# ML estimates (not calculations)

[ML-r2SCAN+rVV10] Pnma PtSi(011)/Pnnm Pd2B(101) stack (remark: this method failed a lab check): work of separation = 2.79 J/m²
[ML-DFT-r2SCAN] Mn7Fe3 [P21, No. 4]: plasma energy in r2SCAN = 1.65 eV
[ML-HSE06 with spin–orbit coupling] junction between In0.1875Al0.5Ga0.3125P and GaAs grown on GaAs0.875Sb0.125(001) (remark: this method failed a lab check): hole barrier from the first layer into the second = -0.63 eV
[ML-DFT-r2SCAN] La3CoSi3 (001) [Imm2, No. 44]: surface energy = 0.58 J/m²
[ML-DFT-r2SCAN] MnGa12Se3 [P4/mmm]: bulk modulus = 46.1 GPa
[ML-DFT-r2SCAN] Ti4SnN3 [P63/mmc], (10-11) surface: work function = 3.52 eV
[ML-DFT-r2SCAN] ThAg3Au2 (10-10) [P6/mmm, No. 191]: work function = 3.99 eV
[ML-DFT-r2SCAN] V3Rh3Pd2 [Pmmm, No. 47]: plasma frequency = 3.69 eV
[ML-r2SCAN+rVV10 with HSE06 band edges] SiAs2 [Pbam], P on As's site, in the growth that favours it most (remark: further charges may be stable): formation energy with Fermi level in mid gap = -0.05 eV
[ML-DFT-r2SCAN] Zr5BN3 [Cm, No. 8]: shear modulus = 124 GPa
[ML-r2SCAN with HSE06 band edges] Rh2Si on a GaN(000-1) substrate (remark: this method failed a lab check): electron barrier = 1.05 eV
[ML-r2SCAN+rVV10] InTeBr [P21/c, No. 14], 300 K: isotopically pure lattice thermal conductivity = 0.71 W/(m K)
[ML-r2SCAN, quasi-harmonic to first order] Mg4ZnSe5 [R3m]: mean linear thermal expansion at 300 K by r2SCAN = 6.1 10⁻⁶/K
[ML-DFT-r2SCAN] a-Al2O3/crystalline MoZrN2 interface, with 7 O/nm² at the interface (remark: a learned potential made the glass; this method failed a lab check): effective work function = 5.38 eV
[ML-r2SCAN+rVV10] Fm-3m Ag(100)/P42/mnm MgF2(110) stack (remark: this method failed a lab check): work of separation = 0.47 J/m²
[ML-DFT-r2SCAN] Fr3La(PO4)2 [P-3m1, No. 164], 300 K: isotopically pure lattice thermal conductivity = 0.81 W/(m K)
[ML-r2SCAN+rVV10] interface between Sr(001) and Ta2Si(101) (remark: this method failed a lab check): work of separation = 1.82 J/m²
[ML-DFT-r2SCAN] HfRh on a CdSe(0001) substrate: interface energy = -0.04 J/m²
[ML-r2SCAN with hybrid band edges] amorphous Tb0.8Si0.2O1.6 on monolayer MoS2 (remark: a learned potential made the glass; this method failed a lab check; 4f levels left out): electron barrier = 3.41 eV
[ML-r2SCAN+rVV10 with HSE06 band edges] interface between Au(001) and Ti-terminated CaTiO3(010): electron barrier = 0.86 eV
[ML-DFT-HSE06] amorphous SiScAlON (30.9 at.% Si, 4.4 at.% Sc, 1.5 at.% Al, 48.7 at.% O and 14.6 at.% N) (remark: a learned potential made the glass): estimated gap with tail states = 4.52 eV
[ML-r2SCAN+rVV10] ordered Rb0.5Na0.5HgAs [P-3m1, No. 164] (remark: without LO-TO splitting): top optical phonon = 189 cm⁻¹
[ML-DFT-r2SCAN] a-SiO2/Sb3Ti interface (remark: a learned potential made the glass; this method failed a lab check): effective work function = 4.36 eV
[ML-DFT-r2SCAN] SrBe2GaB3 [P21/c, No. 14]: estimated band gap = 0.00 eV
[ML-DFT-r2SCAN] CrB on an InAs(110) substrate: interface energy = 2.07 J/m²
[ML-DFT-r2SCAN] BaGe(SO4)2 [R-3m, No. 166]: mean electron mass = 1.29 electron masses
[ML-DFT-r2SCAN] MgGeN2 (110) [I-42d, No. 122]: ionization potential = 5.57 eV
[ML-DFT-PBEsol] Y8ZnIn3 [P63mc, No. 186]: shear modulus = 29.4 GPa
[ML-r2SCAN+rVV10] stack of two W2AsTe2 monolayers (remark: this method failed a lab check): work of separation = 0.360 J/m²
[ML-DFT-r2SCAN] amorphous Mg32Co49B19 (remark: a learned potential made the glass): density = 5.18 g/cm³
[ML-r2SCAN+rVV10] amorphous lithium hafnium aluminum oxide (Li0.47Hf0.31Al0.22O1.185) (remark: a learned potential made the glass): density = 5.50 g/cm³
[ML-DFT-r2SCAN] YCo2P2 [P4/nmm, No. 129]: plasma frequency = 3.77 eV